Estimated by a model fitted to DFT

## cubic perovskite KMgH<sub>3</sub>(110) covered by cubic TiNiSn(110)
ML-r2SCAN+rVV10 results
work of separation: 1.8 J/m²